| Crystal | Method | Interfacial energy [J m-2] |
|---|---|---|
| YB2 on AlGaN2(0001) | ML-DFT-r2SCAN | 0.3 |
| 4H-SiC(000-1) covered by MoNi$_{4}$ | ML-DFT-r2SCAN | 1.2 |
| Ti5Sn3 on N-terminated diamond(001) | ML-DFT-r2SCAN | 1.5 |
| AlGaSb$_{2}$(110) covered by Ba | ML-DFT-r2SCAN | -2.1 |
| GaN(000-1) covered by Eu | ML-DFT-r2SCAN | -0.2 |
| Si(111) covered by VB | ML-DFT-r2SCAN | 1.9 |
| InAlAs$_{2}$(110) covered by SrGe | ML-DFT-r2SCAN | -0.3 |
| 4H-SiC(000-1) covered by CaSi | ML-DFT-r2SCAN | 1.8 |
| PdCu3 on AlN(000-1) | ML-DFT-r2SCAN | 2.0 |
| 4H-SiC(0001) covered by WNi$_{4}$ | ML-DFT-r2SCAN | 1.3 |
| c-BN(110) covered by ZrC | ML-DFT-r2SCAN | 3.5 |
| Nb4N5 on AlGaSb2(001) | ML-DFT-r2SCAN | 1.2 |
| AuZn on c-BN(001) | ML-DFT-r2SCAN | 4.6 |
| F-terminated diamond(110) covered by LaZn | ML-DFT-r2SCAN | -5.3 |
| Ga$_{2}$AsSb(110) covered by NbCrN | ML-DFT-r2SCAN | 0.5 |
| 3C-SiC(110) covered by CoSi | ML-DFT-r2SCAN | 2.6 |
| SiGe(110) covered by YNi$_{3}$ | ML-DFT-r2SCAN | -0.4 |
| In$_{2}$AsP(110) covered by Nb$_{3}$Ga$_{2}$ | ML-DFT-r2SCAN | 0.7 |
| InGaAs$_{2}$(001) covered by Ru$_{2}$B$_{3}$ | ML-DFT-r2SCAN | 1.4 |
| GaP(110) covered by YPd$_{3}$ | ML-DFT-r2SCAN | 0.3 |
| ZnS(001) covered by RhGa | ML-DFT-r2SCAN | 1.2 |
| AuCu on AlGaN2(000-1) | ML-DFT-r2SCAN | 1.9 |
| YZn3 on AlSb(110) | ML-DFT-r2SCAN | 0.3 |
| LaSn3 on AlGaN2(000-1) | ML-DFT-r2SCAN | 1.1 |
| c-BN(110) covered by NiP$_{3}$ | ML-DFT-r2SCAN | 3.7 |
| c-BN(001) covered by NbN | ML-DFT-r2SCAN | 1.9 |
| β-Ga$_{2}$O$_{3}$(001) covered by Li | ML-DFT-r2SCAN | -5.7 |
| PdSi on GaAs(110) | ML-DFT-r2SCAN | 0.8 |
| ZnO(0001) covered by Pd$_{2}$Si | ML-DFT-r2SCAN | 0.2 |
| Ta2Ni on α-Ga2O3(0001) | ML-DFT-r2SCAN | -1.8 |
| InAs(001) covered by Ta | ML-DFT-r2SCAN | 0.1 |
| VN on O-terminated diamond(001) | ML-DFT-r2SCAN | -3.5 |